Machine-learning estimates for known or invented materials (not simulated directly).

orthorhombic intermetallic Mn2Fe6CuNi3 (Pmmm) by ML-r2SCAN meta-GGA -> bulk modulus 162 GPa
C23O16 (P-1) by ML-HSE06 hybrid DFT -> estimated band gap Eg 2.17 eV
Sc4NbAg2P2Ru7 (Ima2) by ML-r2SCAN meta-GGA (remark: without LO-TO splitting) -> ω_max(Γ) 377 cm^-1
monoclinic Cd2WO4(SeO3) (P21) by ML-HSE06 hybrid DFT -> estimated band gap Eg 5.07 eV
lanthanum hafnium titanium silicon oxide glass (La0.42Hf0.25Ti0.2Si0.13O1.79) by ML-r²SCAN+rVV10 (remark: a learned potential made the glass) -> E 96 GPa
Pd2Si on ZnO(000-1) by ML-r2SCAN meta-GGA -> interfacial energy γ 0.21 J m⁻²
monoclinic Lu(SeO4)F (C2/m), F–O antisite pair, charge: 0 by ML-r2SCAN meta-GGA -> formation energy of a close antisite pair 3.21 eV
tetragonal intermetallic TaRu4Ga3(001) surface (I4/mmm) by ML-RPBE -> H adsorption energy (RPBE) -0.38 eV
hexagonal zirconium selenide ZrSe (P-62m) by ML-r2SCAN meta-GGA -> estimated band gap Eg 0.00 eV
a-SiO2/a-HfO2 (oxide layer: 50% Ce + 50% Ge) by ML-r2SCAN meta-GGA (remark: a learned potential made the glass; this method failed a lab check; the HfO2 is largely crystalline) -> shift in threshold voltage -0.401 V
rhombohedral cesium yttrium telluride CsYTe2 (R-3m) by ML-r²SCAN+rVV10 -> CBM effective mass 0.47 mₑ
rhombohedral PaHTeS (R3m), temperature: 300 K by ML-r²SCAN+rVV10 -> isotopically pure lattice thermal conductivity 11.2 W m⁻¹ K⁻¹
Pb-Se-Te-Sb glass (30 at.% Se, 24 at.% Te and 11 at.% Sb, balance Pb) by ML-r2SCAN meta-GGA (remark: a learned potential made the glass) -> static dielectric constant 34.5
orthorhombic CdAl2SeS3 (Amm2) by ML-r2SCAN meta-GGA -> estimated band gap Eg 2.60 eV
monoclinic lead tin fluoride Pb2SnF8 (C2/m) by ML-r2SCAN meta-GGA -> optical dielectric constant 2.75
cubic strontium lead oxide Sr6PbO8 (Fm-3m) by ML-r2SCAN meta-GGA -> ε_elec from r2SCAN 3.56
tugarinovite-type MoO2(010) with a Ni(111) overlayer by ML-r²SCAN+rVV10 (remark: this method failed a lab check) -> work of separation (WoS) 1.84 J m⁻²
hexagonal RbWO3F (P-6), rubidium-site vacancy by an ML model of the study of a defect (r²SCAN, against HSE06's band edges) (remark: further charges may be stable) -> defect formation energy at mid-gap under the most favorable growth conditions 0.92 eV
MgAg on c-BN(001) by ML-r²SCAN with HSE06 band edges (remark: this method failed a lab check) -> electron barrier height 2.89 eV
rhombohedral silver strontium oxide Ag4SrO3 (R-3m) by ML-HSE06 hybrid DFT -> estimated band gap Eg 1.72 eV
Sc0.9Nb0.1O1.6 on 4H-SiC by ML-r²SCAN with hybrid band edges (remark: a learned potential made the glass; this method failed a lab check) -> conduction band offset (Sc0.9Nb0.1O1.6 relative to 4H-SiC) 0.26 eV
trigonal KCa7InSn6Te7O42 (P3) by ML-r²SCAN+rVV10 -> modulus of rigidity (G) 48.1 GPa
tetragonal mercury molybdenum oxide Hg10MoO11 (P-42m) by ML-r2SCAN meta-GGA -> bulk modulus 42.6 GPa
orthorhombic Zn7Cu7S2O12(113) surface (Amm2) by ML-r2SCAN meta-GGA -> IP 5.37 eV